Sr2RhGe2 in No. 12
functional: ML-r²SCAN
elastic shear modulus: 29.5 GPa

KSb0.5Nb0.5O3/LaLu0.5Al0.5O3 heterojunction, (001) orientation, at the in-plane lattice constant of SrTiO3
functional: an ML model of a dielectric-dependent hybrid with spin–orbit coupling
remark: this method failed a lab check
E_v(KNb0.5Sb0.5O3) - E_v(LaAl0.5Lu0.5O3): -0.71 eV

I in the Co matrix (T = 900 K)
functional: ML-r²SCAN
ΔG_seg (bulk → GB): -1.24 eV

Na2U(PO4)2 in P-3, (0001) surface
functional: ML-r2SCAN+U
surface energy σ: 0.41 J/m^2